Estimates, from a fitted model

ML-estimated enthalpy of formation [eV/atom]:
Cd3Cs2S4: -1.04
Ca3Ge2O7: -2.79
thulium niobate: -3.46
RbIn2I7: -0.81
Ce5Si3: -0.72
Ag0.0092Cu0.9108Zn2.07S4: -0.63
LiBaO2: -2.30
Ir3Lu: -0.59
P2N: -0.04
Mg3SrO4: -3.05
Cs2KLuCl6: -2.51
CdBa2.25Sr0.75O4: -2.53
Sr4GeRu3O12: -2.21
RbAgTe (space group Pnma): -0.71
CuCeS3: -1.40
BClO (space group P21/c): -1.89
La3As2ClO9: -2.87
SrTa5B8: -0.69
GeRb2: -0.19
YCr2: 0.09
Ca5Al3: -0.27
AgCP: 0.57
Gd3TaS7: -1.96
Eu3GeH8: -0.58
Mg2ZnO3: -2.67
La6Cu4TeS12: -1.76
K3Rb15Ge3P10: -0.49
Pd3Zn: -0.36
Mn3GaPO10: -2.05
Rb4Al2Ge9Se19: -0.70
Ce6Ho2SO11: -3.77
Zr2MgO5: -3.62